Surrogate-model predictions

ML-predicted r2SCAN+rVV10 run on P63/mmc ZrNi3(10-11) on Cmcm KCuO2(110) (remark: this method failed a lab check: work of separation) finished: work per unit area to separate the interface into two free surfaces = 1.84 J m⁻²
ML-predicted r2SCAN+rVV10 run on La(001)/cubic perovskite-structured KMgF3(110) interface (remark: this method failed a lab check: a work of adhesion's change between two substrates) finished: reversible work per unit area to separate the interface into two free surfaces = 0.68 J m⁻²
ML-predicted r2SCAN+rVV10 run on rhombohedral Y2C(0001) on a L10 MnPt(101) substrate finished: work per unit area to separate the interface into two free surfaces = 3.01 J m⁻²
ML-predicted r2SCAN+rVV10 run on orthorhombic Hf3AlN(010) on a hexagonal Co(0001) substrate finished: work per unit area to separate the interface into two free surfaces = 4.46 J m⁻²
ML-predicted r2SCAN+rVV10 run on fcc Cu(100) on a cubic PbS(110) substrate (remark: this method failed a lab check: work of separation) finished: work per unit area to separate the interface into two free surfaces = 1.37 J m⁻²
ML-predicted r2SCAN+rVV10 run on C15 MgCu2(111) on an orthorhombic Sr2Si(001) substrate (remark: this method failed a lab check: work of separation) finished: work per unit area to separate the interface into two free surfaces = 2.15 J m⁻²
ML-predicted r2SCAN+rVV10 run on fcc Al(100) on a β-W(110) substrate finished: work per unit area to separate the interface into two free surfaces = 5.02 J m⁻²
ML-predicted r2SCAN+rVV10 run on fcc Ac(111) on a tetragonal Sr4P2O(001) substrate (remark: this method failed a lab check: work of separation) finished: work per unit area to separate the interface into two free surfaces = 0.8 J m⁻²
ML-predicted r2SCAN+rVV10 run on cubic ZrMo2(111) on an orthorhombic BaCl2(001) substrate (remark: this method failed a lab check: work of separation) finished: work per unit area to separate the interface into two free surfaces = 0.9 J m⁻²
ML-predicted r2SCAN+rVV10 run on hexagonal LiPd(10-10) on a tetragonal Ti5Se4(100) substrate finished: work per unit area to separate the interface into two free surfaces = 1.82 J m⁻²
ML-predicted r2SCAN+rVV10 run on cubic YP(100) on a tetragonal Cu2HgSiTe4(001) substrate (remark: this method failed a lab check: work of separation) finished: work per unit area to separate the interface into two free surfaces = 0.71 J m⁻²
ML-predicted r2SCAN+rVV10 run on tetragonal K2PdCl4(100) on a trigonal CaMg2Bi2(0001) substrate finished: work per unit area to separate the interface into two free surfaces = 0.49 J m⁻²
ML-predicted r2SCAN+rVV10 run on orthorhombic CaAg(010) on a hexagonal Nb5N6(0001) substrate finished: work per unit area to separate the interface into two free surfaces = 2.15 J m⁻²
ML-predicted r2SCAN+rVV10 run on tetragonal MnIr(110) on a hexagonal Zr5Si3(10-10) substrate finished: work per unit area to separate the interface into two free surfaces = 4.2 J m⁻²
ML-predicted r2SCAN+rVV10 run on cubic LaCd(110) on a MAX-phase Ti2GaN(0001) substrate finished: work per unit area to separate the interface into two free surfaces = 2.84 J m⁻²
ML-predicted r2SCAN+rVV10 run on P63/mmc ScTe(10-10) on Fm-3m Ir(100) finished: work per unit area to separate the interface into two free surfaces = 2.65 J m⁻²